At the ML-r2SCAN+rVV10 with HSE06 band edges level, cubic La(111) on cubic BAs(111)B (remark: this method failed a lab check) shows a hole Schottky barrier of 0.65 eV.
At the ML-r2SCAN+rVV10 with HSE06 band edges level, P-3m1 Co2AlSi2(0001) on Pna21 MgSiN2(010) (remark: this method failed a lab check) shows a hole Schottky barrier of 2.97 eV.
According to ML-r2SCAN+rVV10 with HSE06 band edges, rhombohedral Ni3S2(10-11) on cubic Ar(100) (remark: this method failed a lab check) has a hole Schottky barrier of 6.48 eV.
At the ML-r2SCAN+rVV10 with HSE06 band edges level, P-6m2 TaN(10-10) on Pbca ZnAs(010), fit 2 (remark: this method failed a lab check) shows a hole Schottky barrier of 0.28 eV.
According to ML-r2SCAN+rVV10 with HSE06 band edges, orthorhombic NiSi(001) on cubic KZnF3(100) (remark: this method failed a lab check) has a hole Schottky barrier of 4.24 eV.
According to ML-r2SCAN+rVV10 with HSE06 band edges, cubic LaMg(100) on tetragonal BiOF(001) (remark: this method failed a lab check) has a hole Schottky barrier of 3.57 eV.
According to ML-r2SCAN+rVV10 with HSE06 band edges, cubic LaPb3(110) on hexagonal K3Bi(10-10) (remark: this method failed a lab check) has a hole Schottky barrier of 0.47 eV.
At the ML-r2SCAN+rVV10 with HSE06 band edges level, rhombohedral Bi(01-12) on trigonal CaIr2P2(10-10) (remark: this method failed a lab check) shows a hole Schottky barrier of 0.16 eV.
At the ML-r2SCAN+rVV10 with HSE06 band edges level, hexagonal Co(10-11) on orthorhombic LiB3O5(100) (remark: this method failed a lab check) shows a hole Schottky barrier of 5.21 eV.
At the ML-r2SCAN+rVV10 with HSE06 band edges level, hexagonal La(0001) on trigonal La2O2Se(0001) (remark: this method failed a lab check) shows a hole Schottky barrier of 2.79 eV.
According to ML-r2SCAN+rVV10 with HSE06 band edges, fcc Ag(110) on orthorhombic SrH2(100) (remark: this method failed a lab check) has a hole Schottky barrier of 2.73 eV.
According to ML-r2SCAN+rVV10 with HSE06 band edges, hexagonal WC(10-10) on cation-ordered rock-salt Li3NbO4(110) (remark: this method failed a lab check) has a hole Schottky barrier of 2.88 eV.
At the ML-r2SCAN+rVV10 with HSE06 band edges level, tetragonal TiH2(101) on cubic GaP(110) (remark: this method failed a lab check) shows a hole Schottky barrier of 1.18 eV.
At the ML-r2SCAN+rVV10 with HSE06 band edges level, hexagonal V2AlC(10-10) on orthorhombic Ag2GeO3(011) (remark: this method failed a lab check) shows a hole Schottky barrier of 1.32 eV.
According to ML-r2SCAN+rVV10 with HSE06 band edges, cubic MgAu(110) on cubic CsPbF3(100), fit 2 (remark: this method failed a lab check) has a hole Schottky barrier of 2.04 eV.
According to ML-r2SCAN+rVV10 with HSE06 band edges, C15 LuIr2(111) on hexagonal AlN(10-10) (remark: this method failed a lab check) has a hole Schottky barrier of 2.77 eV.